ML estimates for known or invented materials (not calculations).

When a-In20Ge34Sb18Te28 (at.%) is calculated with ML-DFT (r2SCAN) (remark: a learned potential made the glass), the static dielectric constant is 34.0.